ML estimates (not simulated directly)

[ML-r²SCAN] a-Si–Sr–O–N (23.9 at.% Si, 16.6 at.% Sr, 49.3 at.% O and 10.1 at.% N) (remark: a learned potential made the glass): estimated bandgap energy with band tails included = 3.46 eV
[ML-r²SCAN] a-Si–Y–O (30.8 at.% Si, 3 at.% Y and 66.2 at.% O) (remark: a learned potential made the glass): estimated bandgap energy with band tails included = 5.04 eV
[ML-r²SCAN+D3] a-AsSbTeS (atomic ratio As:Sb:Te:S = 17:14:18:51) (remark: a learned potential made the glass): estimated band gap excluding tail states = 1.41 eV
[ML-r²SCAN] a-Si–La–O–N (31.2 at.% Si, 6.9 at.% La, 40.2 at.% O and 21.7 at.% N) (remark: a learned potential made the glass): estimated bandgap energy with band tails included = 3.33 eV
[ML-r²SCAN] a-Si–Sr–O–N (29.6 at.% Si, 11.5 at.% Sr, 35.3 at.% O and 23.6 at.% N) (remark: a learned potential made the glass): estimated bandgap energy with band tails included = 3.28 eV
[ML-r²SCAN] amorphous Si37Al30Ta23Y10 oxide (remark: a learned potential made the glass): estimated bandgap energy with band tails included = 3.96 eV
[ML-HSE06] a-GeSiTeSe (atomic ratio Ge:Si:Te:Se = 63:11:8:18) (remark: a learned potential made the glass): estimated band gap excluding tail states = 1.54 eV
[ML-HSE06] amorphous Sb72Ta28 oxynitride with 29% N (remark: a learned potential made the glass): estimated bandgap energy with band tails included = 2.81 eV